A fitted model's guesses for known or invented materials.

With ML-r2SCAN+rVV10, we obtain for CoGe2I6 in Fdd2 an estimated band gap of 1.28 eV.

Calculations on the Er3Si5–c-BN(110) interface with ML-r2SCAN with HSE06 band edges (remark: this method failed a lab check; 4f levels left out) yield an electron barrier height of 2.63 eV.

With ML-r2SCAN+rVV10, we obtain for an aluminum(111) coating on MoSi-terminated A15-structured trimolybdenum silicide (001) (remark: this method failed a lab check) a W_sep of 3.25 J/m².

Calculations on the (0001) surface of Mg4TeS3 in R3m with ML-r2SCAN+rVV10 yield a VBM depth below vacuum of 5.58 eV.